Rough figures, taken from calculations and perturbed at random.

For the three-dimensional diffusion barrier (upper limit) for interstitial antimony diffusion in zircon-type hafnium silicate (singly negative), the approximate DFT (r2SCAN) value is 1.4 eV.
The approximate DFT (r2SCAN) prediction for the three-dimensional diffusion barrier (upper limit) of Sc migration by the vacancy mechanism in ZrO2 (P21/c, monoclinic, on Zr's site, paired with a vacancy of Zr, charge -5) (remark: The guest and the vacancy have formal charges of one sign, so they may repel, and be kept together only by the definition) is about 3.0 eV.
At the approximate DFT (r2SCAN) level, the three-dimensional diffusion barrier (upper limit) for migration of the Ni$_{Zn}$–V$_{Zn}$ pair in wurtzite zinc oxide (doubly negative, unpaired electrons: 2) is about 1.29 eV.
The three-dimensional diffusion barrier (upper limit) that approximate DFT (r2SCAN) assigns to migration of the In$_{Ga}$–V$_{Ga}$ pair in wurtzite gallium nitride (triply negative) is about 2.6 eV.
The predicted three-dimensional diffusion barrier (upper limit) for interstitial hydrogen diffusion in ordered zinc-blende As$_2$GaIn (singly positive), using approximate DFT (r2SCAN), is 0.7 eV.
Evaluating the diffusion barrier in the (0 1 0) plane (upper limit) for interstitial bromine diffusion in polar orthorhombic hafnium oxide (singly positive) with approximate DFT (r2SCAN) gives 1.10 eV.
The three-dimensional diffusion barrier (upper limit) for migration of the Cl$_{O}$–V$_{O}$ pair in monoclinic zirconia (triply positive), according to approximate DFT (r2SCAN), is about 2.29 eV.
Note on interstitial hydrogen diffusion in tetragonal tin monoxide (singly positive): three-dimensional diffusion barrier (upper limit) with approximate DFT (r2SCAN) is 1.46 eV.
For the three-dimensional diffusion barrier (upper limit) of Ga migration by the vacancy mechanism in TiSi2 (Fddd, C54, on Ti's site, paired with a vacancy of Ti), approximate DFT (r2SCAN) yields about 3.80 eV.
Approximate DFT (r2SCAN) predicts the three-dimensional diffusion barrier (upper limit) for Fe migration by the interstitial mechanism in Al2O3 (R-3c, corundum, charge +3, unpaired electrons: 1) (remark: 1 of the search's elastic bands or relaxations gave no result, which could hide a lower path; If the spin changes on the way, to 3 unpaired electrons, the barrier in r2SCAN in the smaller cell could be as low as 3.35 eV; If the spin changes on the way, to 5 unpaired electrons, the barrier in r2SCAN could be as low as 2.87 eV; In HSE06 the form with 5 unpaired electrons is 0.38 eV lower, and its own barrier is 2.80 eV) to be about 4.4 eV.
The approximate DFT (r2SCAN) number for the three-dimensional diffusion barrier (upper limit) of Cr migration by the interstitial mechanism in AlN (P63mc, wurtzite, charge 0) (remark: At the highest saddle the closed shell isn't the lowest electronic state; If the spin changes on the way, to 4 unpaired electrons, the barrier in r2SCAN could be as low as 1.31 eV; If the spin changes on the way, to 4 unpaired electrons, the barrier in HSE06 could be as low as 1.23 eV; If the spin changes on the way, to 2 unpaired electrons, the barrier in r2SCAN in the smaller cell could be as low as 1.58 eV) is about 3.42 eV.
According to approximate DFT (r2SCAN), the three-dimensional diffusion barrier (upper limit) for Pd migration by the interstitial mechanism in ZnO (P63mc, wurtzite, charge +1, unpaired electrons: 1) equals 0.66 eV.
Approximate DFT (r2SCAN) predicts the three-dimensional diffusion barrier (upper limit) for interstitial zinc diffusion in rutile titanium dioxide (doubly positive) to be about 1.00 eV.
